## TaMoCo6 (P-6m2), (11-20) surface
ML-r2SCAN meta-GGA results
energy of hydrogen adsorption with the regularized-restored SCAN (r²SCAN) functional: -0.86 eV

## Bi2Te2S (R-3m), (0001) surface
ML-RPBE results
energy of hydrogen adsorption with the revised Perdew–Burke–Ernzerhof (RPBE) functional: 1.48 eV

## V₃Mo₃Sn₂(110) (P-43m)
an ML model of the study of adsorption in HSE06+D4 (starting from r2SCAN+rVV10's structures) results
adsorption energy E_ads of CO calculated using HSE06 with the D4 dispersion correction: -2.87 eV

## PaAg₂Ge₅Te₈(110) (I4/mmm)
an ML model of the study of adsorption in HSE06 (starting from r2SCAN's structures) results
E_ads of CO (HSE06): -0.47 eV